Learned estimates of DFT results for real and hypothetical materials (not calculations):

PrZn2Bi2 (space group No. 164) was studied in ML-HSE (remark: 4f levels left out), where its estimated energy gap equals 0.0 eV.

Within ML-HSE, ordered SrSe0.2S0.8 (space group No. 71) is found to have an estimated energy gap of 3.3 eV.

Ta7CrMo7S (space group P-4) was studied in ML-HSE, where its estimated energy gap equals 0.0 eV.

KTl3Sb4Pb2Se12 (space group P-3) was studied in ML-HSE, where its estimated energy gap equals 1.4 eV.

Within ML-HSEsol, Ag16Cd7SnGe8S32 (space group No. 8) is found to have an estimated energy gap of 1.6 eV.

Ba2HoTaO6 (space group Fm-3m) was studied in an ML model of an optimally tuned hybrid (remark: 4f levels left out), where its estimated energy gap equals 5.7 eV.

Fr2PaI6 (space group No. 225) was studied in ML-HSE, where its estimated energy gap equals 3.1 eV.

Sr4ZnO5 (space group No. 12) was studied in ML-HSE, where its estimated energy gap equals 4.2 eV.

Within ML-HSE, Mg6IrTl2 (space group No. 189) is found to have an estimated energy gap of 0.0 eV.

Bi3SbO6 (space group P21/m) was studied in an ML model of an optimally tuned hybrid with spin-orbit coupling, where its estimated energy gap equals 2.8 eV.

Within ML-HSE, ZrTa2C2 (space group No. 71) is found to have an estimated energy gap of 0.0 eV.

Bi2SbTe3 (space group No. 164) was studied in ML-HSE, where its estimated energy gap equals 0.0 eV.

Ba2BN2F (space group No. 62) was studied in ML-HSE, where its estimated energy gap equals 3.6 eV.

Within ML-HSE, CaGeN (space group Cccm) is found to have an estimated energy gap of 0.0 eV.

Bi16SiO19(SO3)7 (space group No. 1) was studied in ML-HSE, where its estimated energy gap equals 3.6 eV.

BaNiPuS3 (space group No. 63) was studied in ML-HSE, where its estimated energy gap equals 0.1 eV.

Cd3Ga2BiAs4 (space group No. 42) was studied in ML-HSE, where its estimated energy gap equals 0.0 eV.

Within ML-HSE, Pd4BBrH4 (space group No. 12) is found to have an estimated energy gap of 0.0 eV.

Os12H11MnNO5S (space group No. 2) was studied in ML-HSE, where its estimated energy gap equals 0.6 eV.

Ba3Si6O9N4 (space group No. 143) was studied in ML-HSE, where its estimated energy gap equals 6.0 eV.

C14H15ClO2 (space group No. 4) was studied in ML-HSE06+D3, where its estimated energy gap equals 4.5 eV.

Within ML-HSE, Ag2Cu9AuO6 (space group P-3m1) is found to have an estimated energy gap of 1.7 eV.

As4SeS2 (space group No. 62) was studied in ML-HSE, where its estimated energy gap equals 2.4 eV.

Al2In3Ga3Sb8 (space group P-43m) was studied in ML-HSE06 with spin-orbit coupling, where its estimated energy gap equals 0.6 eV.

Within ML-HSE, BiBO3 (space group R3m) is found to have an estimated energy gap of 4.3 eV.

Cs3Na2SnP3 (space group No. 64) was studied in ML-HSE, where its estimated energy gap equals 1.9 eV.

Ni4MgIn (space group No. 11) was studied in ML-HSE, where its estimated energy gap equals 0.0 eV.

Within ML-HSE, Pt2AlSe3 (space group No. 164) is found to have an estimated energy gap of 0.0 eV.

In3GaF6 (space group Fm-3m) was studied in ML-HSE, where its estimated energy gap equals 3.0 eV.

Ac2LaHO (space group No. 38) was studied in ML-HSE, where its estimated energy gap equals 0.0 eV.

Mg2CoRhSb2 (space group No. 72) was studied in ML-HSE, where its estimated energy gap equals 0.0 eV.

Within ML-HSE, Nd20Bi10TeO25 (space group No. 65) (remark: 4f levels left out) is found to have an estimated energy gap of 0.1 eV.